Q: What does ML-TASK give for Ga₂La₂CaSrO₈ (No. 19)?
A: The predicted energy gap is 5.78 eV.

Task: estimate the ML-r2SCAN result for In₂GdO₄ (No. 164).
Answer: predicted energy gap 0.00 eV

Q: What does ML-r2SCAN give for Cs5Ta2Nb3O10F10 (Cm)?
A: The predicted energy gap is 3.13 eV.

Q: What does ML-r2SCAN give for Ho6Sc12Al2C9Se9 (Cmmm) (remark: 4f levels left out)?
A: The predicted energy gap is 0.00 eV.

Q: What does ML-TASK give for TlGaRh2Se6 (R3m)?
A: The predicted energy gap is 0.61 eV.

Task: estimate the ML-r2SCAN result for Sr2Rh5Ga4 (Fmmm).
Answer: predicted energy gap 0.00 eV

Task: estimate the ML-r2SCAN result for Al₃Y₃Si (No. 44).
Answer: predicted energy gap 0.00 eV

Task: estimate the ML-r2SCAN result for Ca6Ag5Zn (Cmmm).
Answer: predicted energy gap 0.00 eV